Task: estimate the ML-r²SCAN result for a Mo3Ta/a-SiO2 gate stack (remark: a learned potential made the glass; this method failed a lab check).
Answer: EWF 3.99 eV

Task: estimate the ML-r²SCAN result for a crystalline W3Ta/a-Al2O3 gate stack (remark: a learned potential made the glass; this method failed a lab check).
Answer: EWF 4.24 eV

Task: estimate the ML-r²SCAN result for a crystalline TaTiN2/a-HfO2 gate stack, with 7 interfacial O atoms per nm² (remark: a learned potential made the glass; this method failed a lab check).
Answer: EWF 5.18 eV

Q: What does ML-r²SCAN give for a Tl3Pt/a-Al2O3 gate stack, with 2 interfacial O atoms per nm² (remark: a learned potential made the glass; this method failed a lab check)?
A: The EWF is 4.42 eV.

Task: estimate the ML-r²SCAN result for a Cr3Ir/a-HfSiO4 gate stack, with 4.5 interfacial O atoms per nm² (remark: a learned potential made the glass; this method failed a lab check).
Answer: EWF 4.91 eV

Q: What does ML-r²SCAN give for a largely disordered LaZr/a-ZrO2 gate stack (remark: a learned potential made the glass; this method failed a lab check)?
A: The EWF is 3.53 eV.

Task: estimate the ML-r²SCAN result for a crystalline IrPt/a-HfO2 gate stack (remark: a learned potential made the glass; this method failed a lab check).
Answer: EWF 5.28 eV

Task: estimate the ML-r²SCAN result for a crystalline AgIr/a-HfO2 gate stack (remark: a learned potential made the glass; this method failed a lab check).
Answer: EWF 4.64 eV